At the ML-r²SCAN+rVV10 level, a film of PdCoO2(01-12) [R-3m] on Nb3Ge(100) [Pm-3n] (remark: this method failed a lab check) shows a work of separation of 3.3 J/m².